Machine-learning estimates, not calculations

formula; theory; remark; work of separation [J m⁻²]
cubic PbSe(100) covered by rhombohedral Sb2Te3(0001); ML-r²SCAN+rVV10; -; 0.3
Au(111) on C(110) (diamond structure); ML-r²SCAN+rVV10; this method failed its lab check; 2.02
L12 HfIr3(111) covered by cubic YP(100); ML-r²SCAN+rVV10; -; 2.78
tetragonal Cu2CdSnS4(001) covered by zinc-blende BeTe(100); ML-r²SCAN+rVV10; -; 0.82
Pm-3n Nb3Pt(111) on I4/mcm Co2B(110); ML-r²SCAN+rVV10; -; 5.85
Pd(001)/TiO2-terminated BaTiO3(001); ML-r²SCAN+rVV10; this method failed a lab check: a work of adhesion's change between two substrates; 1.54
Sc(0001) on TiSi-ended Ti5Si3(10−11) (Mn5Si3 structure); ML-r²SCAN+rVV10; this method has passed no lab check, and failed one on pairs that react; 3.15
cubic BeSe(110) covered by cubic MgTe2(110); ML-r²SCAN+rVV10; -; 0.4
orthorhombic CaCl2(010) covered by monoclinic Ga4GeO8(001); ML-r²SCAN+rVV10; -; 0.66
Pnma Ni2Si(001) on Fm-3m ScSe(100); ML-r²SCAN+rVV10; -; 2.26
cubic GeTe(100) covered by cubic Mo3Ge(100); ML-r²SCAN+rVV10; this method failed a lab check: work of separation; 2.83
Pb(001) on Sr-ended SrSnO3(010) (orthorhombic perovskite structure); ML-r²SCAN+rVV10; this method failed a lab check: a work of adhesion's change between two substrates; 0.48
Heusler Co2MnSn(111) covered by L10 MnPt(101); ML-r²SCAN+rVV10; -; 3.73
orthorhombic BaH2(001) covered by B20 PdGa(100); ML-r²SCAN+rVV10; this method failed a lab check: work of separation; 1.1
cubic BaSnO3(100) covered by bcc Cr(100); ML-r²SCAN+rVV10; this method failed a lab check: work of separation; 2.86
Pm-3m CsCl(110) on I-42d MgSiAs2(001); ML-r²SCAN+rVV10; -; 0.41
P-3m1 ZrTe2(0001) on Cmcm Fe3Al2Si4(010); ML-r²SCAN+rVV10; -; 1.05
tetragonal Bi2O2Se(101) covered by cubic MgS(100); ML-r²SCAN+rVV10; -; 0.39
orthorhombic InS(010) covered by hexagonal Mo2GaC(10-10); ML-r²SCAN+rVV10; this method failed a lab check: work of separation; 1.15
Ir(001)/MoO2(100); ML-r²SCAN+rVV10; this method has passed no lab check, and failed one on pairs that react; 2.27
cubic PbTe(100) covered by tetragonal VNi3(101); ML-r²SCAN+rVV10; this method failed a lab check: work of separation; 2.56
cubic LaCd(100) covered by bcc W(111); ML-r²SCAN+rVV10; -; 3.35
monoclinic PrCuS2(001) covered by rhombohedral GeSb2Te4(0001); ML-r²SCAN+rVV10; -; 0.3
orthorhombic CsPbBr3(010) covered by tetragonal NdOBr(001); ML-r²SCAN+rVV10; -; 0.31
Fm-3m NdTe(100) on R-3m NaYS2(10-14); ML-r²SCAN+rVV10; this method failed a lab check: work of separation; 0.49
fcc Ni(100) covered by cubic LaH2(111); ML-r²SCAN+rVV10; -; 2.83
Pnma ZrGe(110) on Cmcm ZrSi2(021); ML-r²SCAN+rVV10; -; 2.42
orthorhombic V2B3(010) covered by antiperovskite Ti3AlN(100); ML-r²SCAN+rVV10; -; 6.16
tetragonal CuInSe2(110) covered by cubic MgAu(110); ML-r²SCAN+rVV10; this method failed a lab check: work of separation; 1.05
tetragonal WSi2(110) covered by cubic ScPt(111); ML-r²SCAN+rVV10; -; 3.69
Sr(001)/C49-type TiSi2(111); ML-r²SCAN+rVV10; this method has passed no lab check, and failed one on pairs that react; 1.69
hexagonal Ho(0001) covered by orthorhombic Ir2Si(001); ML-r²SCAN+rVV10; -; 4.5